Approximate values from a learned model for known or invented materials (not first-principles results):

When Al4Mg (#139) is calculated with ML-DFT (PBEsol), the estimated bandgap is 0.00 eV. When MoTcBr7 (P2/c) is calculated with ML-r2SCAN+rVV10, the estimated bandgap is 0.94 eV. We ran ML-r2SCAN meta-GGA on Ca6ZnSn (#123) and found that its estimated bandgap is 0.00 eV. We ran ML-r2SCAN meta-GGA on CeYIr2Ru6 (#131) and found that its estimated bandgap is 0.00 eV. We ran ML-r2SCAN meta-GGA on Sn3Ga10GeO20 (C2/m) and found that its estimated bandgap is 2.79 eV. We ran ML-r2SCAN+rVV10 on TlBi3Te2I6 (P-1) and found that its estimated bandgap is 1.55 eV. When CsZnScF6 (Imma) is calculated with ML-r2SCAN meta-GGA, the estimated bandgap is 5.43 eV. When Zn3Hg9Te4O16F16 (P2/m) is calculated with ML-r2SCAN+rVV10, the estimated bandgap is 0.98 eV.